At the ML-HSE level, Rb3NaSn4O6 [R3] shows a predicted band gap of 1.99 eV.

At the ML-HSE level, C18H42O2OsMo2 [P-1] shows a predicted band gap of 3.03 eV.

At the ML-HSE level, As2CdO8Zr [I-4m2] shows a predicted band gap of 5.16 eV.

At the ML-HSE06+D3 level, CuScTe2 [I-42d] shows a predicted band gap of 1.89 eV.

According to ML-HSEsol, Mg2Cd2TeSe3 [C2] has a predicted band gap of 2.33 eV.

At the ML-HSE level, Hf3Lu8N16Ta9 [Pmm2] shows a predicted band gap of 0.00 eV.

At the ML-HSE level, O7Rb2Sb4 [C2/c] shows a predicted band gap of 3.61 eV.

At the ML-DD-RSH-CAM with spin-orbit coupling level, Mg2O4Zr [C2/m] shows a predicted band gap of 7.27 eV.

According to ML-HSE, BDy3O9W [P63] (remark: 4f levels left out) has a predicted band gap of 4.86 eV.

At the ML-HSE level, PRa5S3 [Cm] shows a predicted band gap of 0.00 eV.

At the ML-HSE level, BeCl6ErRb [P3] (remark: 4f levels left out) shows a predicted band gap of 6.49 eV.

According to ML-DD-r2SCANH, MgPO3F [R-3] has a predicted band gap of 10.82 eV.